Properties predicted by machine learning for real and hypothetical materials (not calculations):

[ML-DFT-r2SCAN] a-Al2O3 with a MnCr metal gate (remark: a learned potential made the glass): ideal work of separation with unrelaxed surfaces = 2.4 J/m^2
[ML-r2SCAN+rVV10] Sr3PN in Imma, orthorhombic: formation energy from the elements = -1.1 eV per atom
[ML-DFT-r2SCAN] BaTiMoN4 in P2_1/c, monoclinic: isotopically pure average lattice thermal conductivity at 300 K (r2SCAN, BTE) = 1.8 W/m-K
[ML-r2SCAN+rVV10] CsHf3Pb2Sb3 in P-3m1, trigonal: estimated energy gap = 0.0 eV